At the ML-r²SCAN level, LuCuGe2 (space group Cmcm) shows a predicted band gap of 0.0 eV.
According to ML-revTPSS, Ta$_{2}$Ti$_{3}$In$_{2}$Ga$_{3}$Co$_{10}$ (space group #111) has a predicted band gap of 0.0 eV.
According to ML-r²SCAN, NaIn4Ru3O14 (space group C2) has a predicted band gap of 0.7 eV.
At the ML-r²SCAN+rVV10 level, Ti$_{2}$ReHg (space group #123) shows a predicted band gap of 0.0 eV.
At the ML-r²SCAN level, HfPd3 (space group I4/mmm) shows a predicted band gap of 0.0 eV.
At the ML-r²SCAN level, Hf$_{14}$MoAu (space group #123) shows a predicted band gap of 0.0 eV.
At the ML-r²SCAN level, TaNb3Pd3W (space group P4/mmm) shows a predicted band gap of 0.0 eV.
According to ML-r²SCAN, RhPtZn$_{4}$Si$_{2}$ (space group #187) has a predicted band gap of 0.0 eV.
According to ML-r²SCAN, KInSb$_{4}$ (space group #62) has a predicted band gap of 0.5 eV.
According to ML-r²SCAN, Zr$_{12}$Fe$_{7}$Te$_{2}$Rh$_{2}$ (space group #65) has a predicted band gap of 0.0 eV.
According to ML-r²SCAN+rVV10, Tl$_{2}$BaSe$_{2}$ (space group #166) has a predicted band gap of 1.7 eV.
At the ML-r²SCAN level, HfRh$_{3}$Ga$_{2}$ (space group #123) shows a predicted band gap of 0.0 eV.